| compound | symmetry | method | formation energy [eV/atom] |
|---|---|---|---|
| Ga10Sb13I3 | #200 | ML-DFT-r2SCAN | -0.21 |
| In3Sn2Bi3Pd2Au6Se18 | #1 | ML-r2SCAN+rVV10 | -0.32 |
| CoScC2O4N2H8 | P21/c | ML-DFT-r2SCAN | -0.97 |
| Rh14O41(O2) | P-1 | ML-DFT-r2SCAN | -0.45 |
| PdPt2In8 | #12 | ML-DFT-r2SCAN | -0.40 |
| Cu3AsTe4 | #215 | ML-r2SCAN+rVV10 | -0.01 |
| MgPt2Au3 | #70 | ML-DFT-r2SCAN | -0.34 |
| ZrV3O9 | #5 | ML-r2SCAN+U | -2.68 |